Formula & Functional & Remark & Vth change [V] \\
\hline
amorphous SiO$_{2}$/HfO$_{2}$ with a mixed-oxide dipole layer (50% Nd, 50% La) & ML-DFT (r2SCAN) & a learned potential made the glass; this method failed a lab check; the HfO2 is largely crystalline & -0.621 \\
amorphous SiO$_{2}$/HfO$_{2}$ with a mixed-oxide dipole layer (75% Nb, 25% C) & ML-DFT (r2SCAN) & a learned potential made the glass; this method failed a lab check; the HfO2 is largely crystalline & -0.290 \\
amorphous SiO2/HfO2 with an oxide layer of Nd & ML-DFT (r2SCAN) & a learned potential made the glass; this method failed a lab check; the HfO2 is largely crystalline & -0.574 \\
amorphous SiO$_{2}$/HfO$_{2}$ stack with a layer of yttrium oxide at a cation areal density of 10.9×10¹⁴ cm⁻² & ML-DFT (r2SCAN) & a learned potential made the glass; this method failed a lab check; the HfO2 is largely crystalline & -0.389 \\